Estimated by a model fitted to DFT

{"compound": "Fm-3m Ni(100) on I41/amd HfSiO4(110)", "method": "ML-predicted r2SCAN+rVV10", "remark": "this method failed a lab check: work of separation", "interfacial work of separation [J m-2]": 1.2}
{"compound": "trigonal Ta2C(0001)/monoclinic GdTaO4(010) interface", "method": "ML-predicted r2SCAN+rVV10", "remark": "this method failed a lab check: work of separation", "interfacial work of separation [J m-2]": 1.8}
{"compound": "Im-3m Ta(100) on I-42d CuGaSe2(110)", "method": "ML-predicted r2SCAN+rVV10", "remark": "this method failed a lab check: work of separation", "interfacial work of separation [J m-2]": 2.9}
{"compound": "Im-3m Fe(110) on Fm-3m AgBr(100)", "method": "ML-predicted r2SCAN+rVV10", "remark": "this method failed a lab check: work of separation", "interfacial work of separation [J m-2]": 1.4}
{"compound": "Cmc21 Mg2PN3(100) on P-6m2 GaSe(0001)", "method": "ML-predicted r2SCAN+rVV10", "interfacial work of separation [J m-2]": 0.3}
{"compound": "Immm Na2PtO2(011) on C2/m MgV2O6(001)", "method": "ML-predicted r2SCAN+rVV10", "interfacial work of separation [J m-2]": 0.9}
{"compound": "cubic LiTl(111)/cubic MgO(100) interface", "method": "ML-predicted r2SCAN+rVV10", "remark": "this method failed a lab check: work of separation", "interfacial work of separation [J m-2]": 0.7}
{"compound": "AgMg(110)/Mo-terminated Mo2B(001) interface", "method": "ML-predicted r2SCAN+rVV10", "remark": "this method has passed no lab check, and failed one on pairs that react", "interfacial work of separation [J m-2]": 3}
{"compound": "tetragonal In(101)/tetragonal Nb21S8(100) interface", "method": "ML-predicted r2SCAN+rVV10", "interfacial work of separation [J m-2]": 2.2}
{"compound": "P4/mmm TaRu(101) on Cmcm CaTi2O4(021)", "method": "ML-predicted r2SCAN+rVV10", "interfacial work of separation [J m-2]": 3.5}
{"compound": "Fm-3m Cu(111) on Fm-3m CaF2(111)", "method": "ML-predicted r2SCAN+rVV10", "remark": "this method failed a lab check: work of separation", "interfacial work of separation [J m-2]": 0.4}
{"compound": "cubic TbZn(110)/tetragonal BaTiO3(110) interface", "method": "ML-predicted r2SCAN+rVV10", "remark": "this method failed a lab check: work of separation", "interfacial work of separation [J m-2]": 1.8}